Estimates from a network trained on simulations for possibly hypothetical materials (not first-principles results):

We ran ML-r²SCAN on Ba2YF8 in C2/m and found that its estimated band gap is 0.5 eV.
We ran ML-r²SCAN with HSE06's shift on amorphous GeTeS (atomic ratio Ge:Te:S = 20:74:6) (remark: a learned potential made the glass; this method failed a lab check) and found that its estimated Tauc gap is 0.6 eV.
We ran an ML model of the study of a defect (r²SCAN+rVV10, against HSE06's band edges) on a hydrogen interstitial defect (Hᵢ) in Cu₂BeGeSe₄ in #82 (remark: further charges may be stable) and found that its defect's formation energy in mid-gap, under the growth that favours it is 1.9 eV.
When Ti₂Te₃ in #148 is calculated with ML-r²SCAN+U, the bulk modulus is 49 GPa.
When ML GaS on a TiN(110) electrode is calculated with ML-r²SCAN+rVV10, the unrelaxed work of separation is 1.9 J/m².
When amorphous As66Al34 oxynitride with 39% N is calculated with an ML model of a learned potential, the density is 3.9 g/cm³.
When Pm-3m LaAlO3(110) on F-43m GaAs(100), fit 2 is calculated with ML-r²SCAN+rVV10 with HSE06 band edges, the valence offset (film less substrate) is -3.6 eV.
We ran ML-r²SCAN on In₂NbPd₂ in #65 and found that its estimated band gap is 0.0 eV.
When BaPt₂GaGe in #107 is calculated with ML-r²SCAN, the plasma frequency is 4.6 eV.
We ran ML-r²SCAN, quasi-harmonic to first order on RaBO₃ in #62 and found that its mean linear thermal expansion at 300 K by r2SCAN is 12 10⁻⁶/K.
We ran ML-HSE06 with spin-orbit coupling on GaMo₄Se₄S₄ in #216 and found that its estimated band gap is 1.0 eV.
When a sodium interstitial (Naᵢ) in Na₂FeSe₂ in #72 (in the growth limit that most favours this defect) is calculated with ML-r²SCAN with HSE06 band edges (remark: further charges may be stable), the formation energy with Fermi level in mid gap is 1.2 eV.